Machine-learning estimates for real and hypothetical materials

Within ML-r²SCAN+rVV10, the SrSe(100)/YOF(0001) interface (remark: this method failed a lab check) is found to have a work of separation of 0.42 J/m².
Within ML-r2SCAN, Se-Ge-Sb glass (33 at.% Ge and 17 at.% Sb, balance Se) (remark: a learned potential made the glass) is found to have a static dielectric constant of 21.6.
Within ML-r2SCAN, the (010) surface of orthorhombic Sc3GaSn [No. 63] is found to have a work function of 3.53 eV.
rhombohedral ScSi2Ni3Pd [No. 166] was studied in ML-r2SCAN (remark: without LO-TO splitting), where its highest zone-center phonon frequency equals 406 cm⁻¹.
Within ML-r²SCAN+U, hexagonal Cs2V4O9 [No. 174] is found to have a mean electron effective mass of 20.0 electron masses.
The (112) surface of tetragonal ThNi2Au2 [No. 129] was studied in ML-RPBE, where its adsorption energy of CO by RPBE equals -1.43 eV.
Si27.2Y9.7Ti1.9O37.9N23.2 glass was studied in an ML model of a learned potential, where its density equals 3.42 g/cm³.
A lutetium-on-tin substitution (Lu_Sn) in tetragonal Ta2FePtSn2 [No. 122] was studied in ML-r²SCAN with HSE06 band edges (remark: further charges may be stable), where its transition level above valence band (+1/0) equals 0.17 eV.
Within ML-r2SCAN, monoclinic Y(SO4)(OH) [No. 14] is found to have a mean electron effective mass of 3.3 electron masses.
Hf5Si3 on Ga2AsP(001) was studied in ML-r²SCAN with HSE06 band edges (remark: this method failed a lab check), where its electron barrier equals 0.97 eV.
Within ML-HSE06+SOC, the Al0.9375In0.0625Sb/AlAs heterojunction, coherently strained to (001)-oriented InP (remark: this method failed a lab check) is found to have an electron barrier from the first layer into the second of -0.25 eV.
Within ML-r2SCAN, the (0001) surface of rhombohedral Nb4MnIn2Ga [No. 160] is found to have a surface energy of 1.71 J/m².
Within ML-r2SCAN, rhombohedral NbBe12 [No. 146] is found to have a formation energy of -0.13 eV per atom.
Within ML-r2SCAN, an amorphous SiO2/HfO2 stack with an oxide layer whose cations are 50% gallium and 50% scandium (remark: a learned potential made the glass; this method failed a lab check; the HfO2 is largely crystalline) is found to have a threshold shift of -0.034 V.
Within ML-r²SCAN+rVV10, the (21-1) surface of monoclinic ZnInAlTe4 [No. 10] is found to have an ionization potential of 5.46 eV.
The (001) surface of Pt4Au5P [P-42m] was studied in ML-r2SCAN, where its surface energy equals 0.92 J/m².
the largely disordered BeMo–a-ZrO2 interface was studied in ML-r2SCAN (remark: a learned potential made the glass; this method failed a lab check), where its effective work function equals 3.89 eV.
Within ML-HSE06, a nitrogen-on-oxygen substitution (N_O) in orthorhombic LaGaO3 [No. 62] (remark: further charges may be stable) is found to have a transition level above valence band (0/-1) of 2.03 eV.
the GaSb0.5P0.5/AlP heterojunction, coherently strained to (110)-oriented GaP was studied in ML-HSE06+SOC (remark: this method failed a lab check), where its hole barrier from the first layer into the second equals 1.74 eV.
InGe2TaO8 [I41/acd] was studied in ML-r2SCAN, where its formation energy equals -2.18 eV per atom.
rhombohedral Mn3Sn2S2 [No. 166] was studied in ML-r²SCAN+rVV10, where its formation energy equals -0.46 eV per atom.
Within ML-r²SCAN+rVV10, NaCeSiS4 [P21] (at 300 K) is found to have an isotopically pure lattice thermal conductivity of 0.85 W/(m K).
Within ML-HSE06, a platinum-on-magnesium substitution (Pt_Mg) in orthorhombic CaMgSi [No. 62] (remark: further charges may be stable) is found to have a transition level above valence band (+1/0) of 0.04 eV.
La dissolved in Ir at 800 K was studied in ML-r2SCAN, where its free energy of segregation to grain boundaries equals -2.19 eV.